Machine-learning estimates, not calculations

m-HfO2, substitutional beryllium on the hafnium site paired with an oxygen interstitial | estimated HSE06 | association energy for Fermi energy at the conduction band edge (isolated defects minus complex): -0.3 eV